Formula  Space group  System  Method  Remark  Result
tetragonal BaWO₄(001) grown on rhombohedral Al₂O₃(112̄3)  -  -  ML-r2SCAN+rVV10  this method failed a lab check  work of separation (WoS) 1.43 J m-2
La6Si2N  P21/c  -  ML-r²SCAN  -  modulus of rigidity 21.5 GPa
PbTiO₃–BaSnO₃ heterointerface on a (001) BaSn₀.₅Ti₀.₅O₃ substrate  -  -  an ML model of a dielectric-dependent hybrid + spin-orbit coupling  this method failed a lab check  conduction band offset (second layer relative to the first layer) -0.62 eV
tetragonal Ca₈Pd₃Zn₃  #129  -  ML-r²SCAN  -  predicted energy band gap 0.00 eV
In₀.₆₈₇₅Al₀.₃₁₂₅As₀.₈₁₂₅P₀.₁₈₇₅–GaSb heterointerface on a (110) InP substrate  -  -  ML-HSE06 + spin-orbit coupling  this method failed a lab check  valence band offset (first layer relative to the second layer) -1.08 eV
Sm on ZnO(0001)  -  -  ML-r²SCAN  -  specific interfacial energy -7.10 J m-2
TaC(100) contact to 1L-MoSe₂  -  -  ML-r2SCAN+rVV10 with HSE06 band edges  this method failed a lab check  electron injection barrier 0.30 eV
tetragonal HgP₂  #96  interstitial H, growth conditions giving the lowest defect formation energy  ML-r2SCAN with HSE06 band edges  further charges may be stable  formation energy with the Fermi level at midgap 1.45 eV